Machine-learning estimates, not calculations

1. diamond (C), N on C's site next to interstitial N: ML-predicted HSE06 (remark: shallow levels aren't counted) 0/-1 level, VBM-referenced 4.9 eV
2. wurtzite AlN, Re atom occupying an Al site next to a H atom at an interstitial site: ML-HSE06 (remark: shallow levels aren't counted) +2/+1 ionization level above the VBM 1.78 eV
3. zinc-blende SiGe [F-43m], V_Si-Ni_i complex, an ordered alloy: estimated HSE06 (remark: shallow levels aren't counted) energy of the -1/-2 transition above the valence band top 0.69 eV
4. hafnon (HfSiO4), Ni_Si substitution paired with a hafnium vacancy: ML-estimated HSE06 (remark: shallow levels aren't counted) energy of the +2/+1 transition above the valence band top 0.51 eV
5. bulk 2H-WS2, Cr_i defect paired with Li substituting for W at nearest-neighbour distance: surrogate HSE06 (remark: shallow levels aren't counted) thermodynamic +1/0 level above the valence band 0.13 eV
6. rutile SnO2, S at a site normally held by O immediately neighbouring the Y_Sn substitutional defect: surrogate HSE06 (remark: shallow levels aren't counted) transition level above valence band (+1/-1) 1.85 eV
7. corundum (Al2O3), nearest-neighbour pair of Mg on the Al sublattice and Sn substituting for Al: ML-HSE06 (remark: shallow levels aren't counted) location of ε(+1/0) above the valence band edge 0.27 eV
8. 2H-WSe2, O_i interstitial beside substitutional Zr on the W sublattice: estimated HSE06 (remark: shallow levels aren't counted) thermodynamic 0/-1 level above the valence band 0.36 eV
9. Si2N2O [Cmc21], Ga on N's site next to Y on Si's site: ML-HSE06 (remark: shallow levels aren't counted) transition level for +1/0 relative to the VBM 2.26 eV
10. wurtzite GaN [P63mc], Ag on Ga's site next to As on N's site: surrogate HSE06 (remark: shallow levels aren't counted) +2/+1 level, VBM-referenced 0.41 eV
11. monoclinic ZrO2, nearest-neighbor pair of the O vacancy and Na replacing a Zr atom: ML-estimated HSE06 (remark: shallow levels aren't counted) transition level for +1/-1 relative to the VBM 1.24 eV
12. monoclinic HfO2, I_O-O_i pair: ML-predicted HSE06 (remark: shallow levels aren't counted) transition level above valence band (+7/+5) 0.29 eV
13. zircon-type ZrSiO4, Cl_O-P_O complex: ML-predicted HSE06 (remark: shallow levels aren't counted) ε(+6/+4) − E_V 1.32 eV
14. zinc-blende GaAs, interstitial F atom next to the In_Ga substitutional defect: ML-HSE06 (remark: shallow levels aren't counted) transition level above valence band (+1/-1) 0.17 eV
15. beta-Si3N4 [P63/m], one C atom in place of a host N atom in the first coordination shell of the Be_Si substitutional defect: ML-estimated HSE06 (remark: shallow levels aren't counted) ε(-2/-3) − E_V 3.99 eV
16. HfZrO4 [Pc], Se_O-H_i complex, an ordered alloy: surrogate HSE06 (remark: shallow levels aren't counted) +1/-1 ionization level above the VBM 3.91 eV
17. C-type Y2O3, C-on-Y substitution and the Fe-on-Y substitution side by side: surrogate HSE06 (remark: shallow levels aren't counted) +4/+3 charge-state transition energy above the VBM 0.18 eV
18. MgO [Fm-3m], nearest-neighbour configuration of F substituting for O and Cl occupying one O site: ML-HSE06 (remark: shallow levels aren't counted) ε(+2/0) − E_V 6.15 eV
19. bixbyite In2O3 [Ia-3], S on O's site next to S on O's site: ML-predicted HSE06 (remark: shallow levels aren't counted) position of the +6/+4 level above the VBM 0.43 eV